Machine-learning estimates, not calculations

| Crystal | Method | Remark | Result |
|---|---|---|---|
| cubic CdTe(110) covered by β-BeO2H2(001) | ML-estimated r2SCAN+rVV10 | - | work of separation per unit area 0.37 J/m2 |
| B2 TbMg(100) covered by TiSi2(001) [Cmcm] | ML-estimated r2SCAN+rVV10 | - | work of separation per unit area 2.67 J/m2 |
| Ag(111) on LiCl(001) (rock salt structure) | ML-estimated r2SCAN+rVV10 | this method failed a lab check: a work of adhesion's change between two substrates | interface separation energy 0.37 J/m2 |
| kesterite Cu2ZnGeTe4(001) covered by cubic BaNbO3(100) | ML-estimated r2SCAN+rVV10 | this method failed a lab check: work of separation | work of separation per unit area 1.62 J/m2 |
| cubic Li2Te(111) covered by α-Pt2Si(112) | ML-estimated r2SCAN+rVV10 | this method failed a lab check: work of separation | work of separation per unit area 0.96 J/m2 |
| cubic SnTe(110) covered by cubic RuAl(110) | ML-estimated r2SCAN+rVV10 | this method failed a lab check: work of separation | work of separation per unit area 1.98 J/m2 |
| orthorhombic CaBr2(010) covered by tetragonal PdHg(111) | ML-estimated r2SCAN+rVV10 | this method failed a lab check: work of separation | work of separation per unit area 0.53 J/m2 |
| cubic ScS(100) covered by face-centered cubic Ag(110) | ML-estimated r2SCAN+rVV10 | - | work of separation per unit area 1.08 J/m2 |